Machine-learning estimates, not calculations

Within surrogate HSE06, Sc occupying one Hf site adjacent to the Fe interstitial in monoclinic HfO2 is found to have a binding energy associated with Sc_Hf(-1) + Fe_i(0) → Sc_Hf–Fe_i(-1) of 0.21 eV.

Within ML-HSE06, the Cl_i defect directly beside the Ni interstitial in 4H-SiC is found to have a fixed-charge binding energy for Cl_i(+1) + Ni_i(+1) → Cl_i–Ni_i(+2) of 0.02 eV.

Within estimated HSE06, a vacancy of N next to interstitial Ga in wurtzite GaN is found to have a binding energy (positive if they attract) (Fermi level at mid-gap) of 1.31 eV.

Within estimated HSE06, the nearest-neighbour configuration of an extra C atom between lattice sites and a single H interstitial in baddeleyite (ZrO2) is found to have a binding energy with pair and constituents neutral of 2.52 eV.